Task: estimate the ML-HSE06+SOC result for a Zn$_{0.5}$Hg$_{0.5}$Se/Zn$_{0.0625}$Cd$_{0.5625}$Mg$_{0.375}$Se heterostructure, pseudomorphic on InP(001) (remark: this method failed a lab check).
Answer: electron barrier from the first layer into the second 0.8 eV

Task: estimate the ML-r2SCAN+rVV10 with HSE06 band edges result for an interstitial hydrogen atom in Cu$_2$In$_2$Te$_3$S (space group C2) (Δμ at the growth limit of lowest defect ΔH$_f$) (remark: further charges may be stable).
Answer: formation energy with Fermi level in mid gap 1.7 eV

Task: estimate the ML-r2SCAN+D4 result for Bi4Ga4O11Se (space group P-1).
Answer: bulk modulus 62 GPa

Q: What does ML-r2SCAN+rVV10 give for Sr$_4$AuSb$_2$ (space group R$\bar{3}$m)?
A: The formation energy is -1.0 eV/atom.